# Neural-network predictions for known or invented materials (not calculations)

tetragonal Sr<sub>4</sub>Bi<sub>2</sub>O in I4/mmm, no. 139, Li replacing Sr (Li<sub>Sr</sub>)
functional: ML-r2SCAN+rVV10 with HSE06 band edges
remark: further charges may be stable
transition level above valence band (0/-1): 0.01 eV

tetragonal BaZnAsF in P4/nmm, no. 129, Co replacing Zn (Co<sub>Zn</sub>)
functional: ML-r2SCAN with HSE06 band edges
remark: further charges may be stable
transition level above valence band (0/-1): 0.76 eV

tetragonal Ni<sub>2</sub>TiO<sub>4</sub> in P4<sub>1</sub>22, no. 91, H at an interstitial site (H<sub>i</sub>)
functional: ML-HSE06 hybrid DFT
remark: further charges may be stable
transition level above valence band (0/-1): 3.50 eV

monoclinic LaSiP<sub>3</sub> in P2<sub>1</sub>/c, no. 14, C replacing P (C<sub>P</sub>)
functional: ML-r2SCAN with HSE06 band edges
remark: further charges may be stable
transition level above valence band (0/-1): 0.40 eV

monoclinic Ag<sub>2</sub>CdTiSe<sub>2</sub>Te<sub>2</sub> in C2, no. 5, vanadium replacing Ti
functional: ML-r2SCAN with HSE06 band edges
remark: further charges may be stable
transition level above valence band (0/-1): 0.88 eV

monoclinic Li<sub>4</sub>Ca<sub>2</sub>MgSi<sub>2</sub>N<sub>6</sub> in C2/m, no. 12, Al replacing Si (Al<sub>Si</sub>)
functional: ML-HSE06 hybrid DFT
remark: further charges may be stable
transition level above valence band (0/-1): 0.63 eV

Cd2Cr3IrS8 in P4332, C on Ir's site
functional: ML-HSE06 hybrid DFT
remark: further charges may be stable
transition level above valence band (0/-1): 1.03 eV

orthorhombic Ag<sub>3</sub>NbSe<sub>2</sub>S<sub>2</sub> in Cmm2, no. 35, H at an interstitial site (H<sub>i</sub>)
functional: ML-r2SCAN+rVV10 with HSE06 band edges
remark: further charges may be stable
transition level above valence band (0/-1): 1.46 eV